Surrogate-model predictions

| formula | method | remark | interfacial work of separation [J/m²] |
|---|---|---|---|
| TbMg(111)/TcP3(100) interface | ML-estimated r²SCAN+rVV10 | this method failed a lab check: work of separation | 2.92 |
| tetragonal YSi2(001)/SnTe(111) interface | ML-estimated r²SCAN+rVV10 | this method failed a lab check: work of separation | 0.7 |
| Ca(111)/corundum-structured Al2O3(01−12) interface | ML-estimated r²SCAN+rVV10 | this method failed a lab check: a work of adhesion's change between two substrates | 1.29 |
| Rh(001) on Ta3N5(011) (pseudobrookite structure) | ML-estimated r²SCAN+rVV10 | this method failed its lab check | 2.57 |
| Ir(111)/BaO(100) interface | ML-estimated r²SCAN+rVV10 | this method failed a lab check: work of separation | 1.04 |
| WB(001)/Sb2Te(0001) interface | ML-estimated r²SCAN+rVV10 | - | 1.23 |
| HoTl(111)/PtTe(0001) interface | ML-estimated r²SCAN+rVV10 | - | 1.8 |
| Pd(001)/Ni2Si(210) interface | ML-estimated r²SCAN+rVV10 | this method has passed no lab check, and failed one on pairs that react | 4.15 |
| Gd2BiO2(101)/Nb2Se3(10-1) interface | ML-estimated r²SCAN+rVV10 | - | 0.88 |
| R-3m CdCl2(0001) on P21/m PbTi3O7(101) | ML-estimated r²SCAN+rVV10 | - | 0.22 |
| PdCoO2(01-15)/BaS(100) interface | ML-estimated r²SCAN+rVV10 | this method failed a lab check: work of separation | 1.15 |
| Pm-3n Nb3Sn(100) on Cmcm HfSi2(010) | ML-estimated r²SCAN+rVV10 | - | 4.17 |
| In(101)/MoB(110) interface | ML-estimated r²SCAN+rVV10 | this method has passed no lab check, and failed one on pairs that react | 2.04 |
| TaMoN(001)/HoMg(100) interface | ML-estimated r²SCAN+rVV10 | - | 2.17 |
| Fd-3m YPt2(110) on P6/mmm HfB2(10-11) | ML-estimated r²SCAN+rVV10 | - | 3.49 |
| TaSb2(001)/rhombohedral Ga2O3(10-11) interface | ML-estimated r²SCAN+rVV10 | this method failed a lab check: work of separation | 2.34 |
| R-3m SrNiF6(10-10) on Fdd2 Au2O3(100) | ML-estimated r²SCAN+rVV10 | - | 0.39 |
| V3B4(001)/CaO(100) interface | ML-estimated r²SCAN+rVV10 | this method failed a lab check: work of separation | 0.84 |
| LaRh(001)/ScTe(10-11) interface | ML-estimated r²SCAN+rVV10 | - | 1.85 |
| P-3m1 Ni2In3(10-10) on Fd-3m LuRh2(110) | ML-estimated r²SCAN+rVV10 | - | 3.24 |
| OsP2(001)/CuSbS2(001) interface | ML-estimated r²SCAN+rVV10 | - | 1.36 |
| Ni3S2(01-12)/NbFeSb(110) interface | ML-estimated r²SCAN+rVV10 | this method failed a lab check: work of separation | 2.64 |
| Pnnm Ti2Se(110) on Fm-3m Co2MnSi(110) | ML-estimated r²SCAN+rVV10 | - | 3.35 |
| Ca(100)/VIr3(111) interface | ML-estimated r²SCAN+rVV10 | - | 2.74 |